# Approximate values from a learned model for possibly hypothetical materials

With ML-r2SCAN meta-GGA, we obtain for Hf2Nb2Al8Pd [P4/mmm] a plasma energy of 3.52 eV.

Calculations on SnNi5Li4 [P4/mmm] with ML-r2SCAN, from the Fermi surface yield an average plasma frequency of 4.27 eV.

Calculations on ordered Ca3In1.5Ga0.5Au3 [C2] with ML-r2SCAN meta-GGA yield a plasma energy of 3.23 eV.

With ML-r2SCAN meta-GGA, we obtain for Ca2AuZn7 [P-4m2] a plasma energy of 6.29 eV.

With ML-r2SCAN meta-GGA, we obtain for Mg8PdAg2 [P-4m2] a plasma energy of 6.44 eV.

Calculations on ZrVZn2Pd2Pt9 [Cm] with ML-r2SCAN meta-GGA yield a plasma energy of 2.99 eV.

With ML-r2SCAN meta-GGA, we obtain for TiAl2 [P4/mmm] a plasma energy of 4.11 eV.

Calculations on Nb2NSe2 [R-3m] with ML-r2SCAN+rVV10 yield a plasma energy of 3.68 eV.

Calculations on La4O4N [R-3m] with ML-r2SCAN+rVV10 yield a plasma energy of 2.96 eV.

Calculations on Ba2MgAg [Fmm2] with ML-r2SCAN+rVV10 yield a plasma energy of 2.70 eV.

Calculations on ZrVSi [P-62m] with ML-r2SCAN meta-GGA yield a plasma energy of 1.90 eV.

With ML-r2SCAN meta-GGA, we obtain for Yb4YPd3O12 [R-3m] a plasma energy of 0.54 eV.

Calculations on TiNbMnRu [P4mm] with ML-r2SCAN meta-GGA yield a plasma energy of 3.65 eV.

Calculations on In2MgPt4Ga [P4/mmm] with ML-r2SCAN meta-GGA yield a plasma energy of 7.19 eV.

Calculations on Ti3ZnGa2Ni6 [P4/mmm] with ML-r2SCAN meta-GGA yield a plasma energy of 3.94 eV.

With ML-r2SCAN meta-GGA, we obtain for Zr5Al8Fe4CuAg6 [P-42m] a plasma energy of 2.40 eV.

With ML-r2SCAN meta-GGA, we obtain for Y18Zn2GeAs15 [Pm] a plasma energy of 2.13 eV.

Calculations on Cu5Zn2 [Cccm] with ML-r2SCAN meta-GGA yield a plasma energy of 8.24 eV.

With ML-r2SCAN meta-GGA, we obtain for TlSr2CuO5 [P4/mmm] an intraband plasma energy at the r2SCAN level of 2.21 eV.

Calculations on CeSi2Ge [R-3m] with ML-r2SCAN meta-GGA yield a plasma energy of 3.21 eV.

With ML-r2SCAN meta-GGA, we obtain for ordered YNi2Sn0.25Ge0.75As [C2/m] a plasma energy of 3.11 eV.

With ML-r2SCAN meta-GGA, we obtain for WRuIr6 [P4/mmm] a plasma energy of 6.20 eV.

With ML-r2SCAN meta-GGA, we obtain for SrNb2O5 [P2/m] a plasma energy of 2.91 eV.

With ML-r2SCAN meta-GGA, we obtain for Zr3RhPd2Al3 [R-3m] a plasma energy of 3.41 eV.

With ML-r2SCAN meta-GGA, we obtain for SmMg2P2 [I4/mmm] a plasma energy of 4.08 eV.

Calculations on NbFeIr6 [P4/mmm] with ML-r2SCAN meta-GGA yield a plasma energy of 4.78 eV.

With ML-r2SCAN meta-GGA, we obtain for Sr3Ni4Zn4 [Immm] a plasma energy of 3.58 eV.

With ML-r2SCAN meta-GGA, we obtain for Ti4Mn2N [Fd-3m] a plasma energy of 1.71 eV.

Calculations on BLa5 [P4/mmm] with ML-r2SCAN meta-GGA yield a plasma energy of 2.96 eV.

With ML-r2SCAN meta-GGA, we obtain for Hf8In4N5 [I4] a plasma energy of 3.19 eV.

Calculations on Ba2Bi3 [Pnna] with ML-r2SCAN+rVV10 yield a plasma energy of 2.26 eV.

Calculations on GeCo [P21/m] with ML-r2SCAN meta-GGA yield a plasma energy of 3.09 eV.